Estimates, from a fitted model

# ML-estimated band gap E_g [eV]; ML-estimated bulk modulus [gigapascals]; ML-estimated formation enthalpy [eV per atom]
Cu3NbO3.7Te0.3, 1.88 85 -1.5
Cs2SnBr3.7Cl2.3, 3.51 10.5 -1.6
TeMnO3 [Pbam], 3.49 58 -1.5
PBi0.97Y0.03Sn2O6, 2.67 35.2 -1.9
RbAu(BrO3)4, 2.78 19.7 -0.21
KRb2ScI6, 2.82 11.9 -1.6
molybdenum iron oxide Mo0.98Fe0.02O2, 1.08 235 -2.0
Ge1.94Si0.06Te3, 0.99 21.0 -0.13
strontium bromate, 5.31 31.9 -0.8
calcium cadmium sulfide CaCdS2, 3.16 65 -1.6
FeNdSSeBr [P4/nmm], 1.33 43.4 -1.5
copper iridium platinum selenide CuIr1.09Pt0.91Se4, 0.46 86 -0.34
cesium bismuth antimonide Cs3Bi0.94Sb0.06, 0.61 11.9 -0.51
potassium cobalt oxide K3Co2O6, 1.40 39.0 -1.4
BaAl2Sb2O9, 4.29 95 -2.6
Dy0.95Er0.05Bi2IO4, 2.07 74 -2.0
MgAgGeAuS4, 2.42 58 -0.61
Pr0.06La0.94H3, 1.93 68 -0.61
Ba3SiS, 0.71 31.8 -1.2
La3Mn2Fe3O14, 1.44 142 -2.6
WSO [P63/mmc], 1.95 91 -1.4
ZnGaTeN, 1.65 88 -0.45
Ba3CoSb2Te0.26O8.74, 2.45 110 -2.3
GeTa2Se3S3, 0.79 42.4 -0.79